Estimated by a model fitted to DFT

crystal, symmetry, case, functional, remark, result
monoclinic ZrO2, P21/c, first-neighbour pair formed by one Y atom in place of a host Zr atom and a single C atom replacing Zr, ML-predicted HSE06, -, binding energy (positive if they attract) (C_Zr(-4) + Y_Zr(-1) → C_Zr–Y_Zr(-5)) -0.35 eV
HfZrO4, Pc, "complex of a Ca_Zr substitution and Ti in place of one Hf atom, an ordered alloy", ML-HSE06, shallow levels aren't counted, "+1/0 level, VBM-referenced 0.58 eV"
wurtzite ZnO, -, P substituting for Zn paired with Re at a site normally held by Zn at nearest-neighbour distance, ML-HSE06, shallow levels aren't counted, transition level below conduction band (+3/+2) 1.11 eV
A-type La2O3, -, nearest-neighbour pair of the Si-on-O substitution and the Cr_i defect, surrogate HSE06, shallow levels aren't counted, +1/0 level relative to the VBM 3.29 eV
α-Al2O3, -, Mg-on-Al substitution in the first coordination shell of a single Mn interstitial, ML-HSE06, shallow levels aren't counted, +2/+1 charge-state transition energy above the VBM 2.2 eV
zinc-blende SiGe, F-43m, "Fe substituting for Ge beside a B_Ge substitution, an ordered alloy", ML-predicted HSE06, -, binding energy when E_F lies at the conduction band's bottom 0.05 eV
HfO2, Pca21, 1NN complex of the Br-on-O substitution with one N atom in place of a host O atom, ML-predicted HSE06, shallow levels aren't counted, energy of the +4/+2 transition above the valence band top 1.48 eV
bixbyite In2O3, -, complex of interstitial Li and Hf substituting for In at nearest-neighbour separation, estimated HSE06, -, neutral complex dissociation energy -0.34 eV
zinc-blende GaSb, -, "Fe in place of one Ga atom next to an extra, interstitial Ga atom", estimated HSE06, -, binding energy of the complex formed via Fe_Ga(-1) + Ga_i(+1) → Fe_Ga–Ga_i(0) 0.63 eV
rutile SnO2, -, interstitial H atoms in charge state -1, ML-HSE06, -, migration barrier 0.58 eV
zinc-blende InP, F-43m, potassium on the indium site paired with oxygen substituting for phosphorus, ML-estimated HSE06, -, complex binding energy with E_F at the conduction band's bottom 1.71 eV
tetragonal SrTiO3, -, 1NN complex of substitutional Mg on the Ti site with Al at a site normally held by Ti, ML-HSE06, -, "energy lowering upon pairing, Al_Ti(0) + Mg_Ti(0) → Al_Ti–Mg_Ti(0) 0.54 eV"
rutile TiO2, -, -6 state of Cu_Ti with a neighbouring V_Ti, ML-r2SCAN, -, long-range migration barrier 1.59 eV
BeO, P63mc, "Au interstitial carrying total charge 0, wurtzite", ML-predicted r2SCAN, -, diffusion barrier 0.94 eV
zinc-blende GaAs, -, F on As's site next to Mg on Ga's site, ML-estimated HSE06, -, Fermi-level-dependent binding energy at the conduction band's bottom 1.04 eV
wurtzite GaN, -, As on the Ga site next to Y at a Ga site, ML-estimated HSE06, shallow levels aren't counted, transition level above valence band (+2/0) 2.44 eV
Si-I, -, "gold in place of one silicon atom next to an extra, interstitial nitrogen atom", estimated HSE06, -, pair binding energy (Au_Si(-1) + N_i(0) → Au_Si–N_i(-1)) 1.41 eV
"hafnon, HfSiO4", -, V_O defect adjacent to a single Se atom replacing O, ML-estimated HSE06, -, binding energy of the -3 complex 1.22 eV
rock-salt MgO, -, C_O-Na_Mg pair, estimated HSE06, shallow levels aren't counted, transition level for +5/+3 relative to the VBM 1.34 eV
molybdenite (MoS2), P63/mmc, "extra, interstitial Cu atom next to an extra, interstitial H atom", ML-estimated HSE06, -, binding energy (positive if they attract) (Cu_i(0) + H_i(0) → Cu_i–H_i(0)) 1.21 eV
bulk 2H-WSe2, -, Sn-on-W substitution adjacent to B at a site normally held by W, ML-predicted HSE06, -, energy released by the reaction B_W(-2) + Sn_W(-1) → B_W–Sn_W(-3) -0.25 eV
ZnS, F-43m, "As hopping via vacancies, zinc-blende, on Zn's site, paired with a vacancy of Zn, charge +1", ML-predicted HSE06, -, migration energy 2.23 eV
4H-SiC, -, In substituting for Si as a nearest neighbour of Ga on the Si sublattice, estimated HSE06, -, neutral binding energy 0.27 eV
α-quartz SiO2, -, Cd_Si substitution paired with a F atom at an interstitial site, ML-HSE06, shallow levels aren't counted, ε(-2/-3) − E_V 4.21 eV
hexagonal GeO2, -, Zr_Ge-H_i pair, estimated HSE06, -, E_B (neutral) 0.23 eV
zinc-blende GaP, -, Be at a site normally held by Ga immediately neighbouring the Ga monovacancy, ML-predicted HSE06, -, pair binding energy at total charge -2 -0.11 eV
Y2O3, -, "Te(O) diffusing via V(O) [0], bixbyite", ML-estimated r2SCAN, -, diffusion barrier 2.91 eV
rhombohedral LaAlO3, R-3c, 1NN complex of one Ge atom in place of a host Al atom with the Ca_Al substitutional defect, ML-predicted HSE06, -, binding energy of the pair in charge state +2 0.05 eV
bulk 2H-WS2, -, H_i interstitial beside interstitial Cu, ML-predicted HSE06, -, binding energy of the neutral pair 1.48 eV
BN, P63/mmc, "Co on interstitial sites carrying total charge +3, hexagonal", ML-estimated HSE06, -, migration barrier 0.85 eV